Surrogate-model predictions

## monoclinic HfO2, S_O substitution beside Mn replacing a Hf atom
ML-estimated HSE06 results
binding energy of the pair in charge state +3: 2.42 eV

## 4H-SiC in P63mc, complex of an extra, interstitial Cl atom and interstitial O
ML-HSE06 results
binding energy in the neutral charge state: 1.21 eV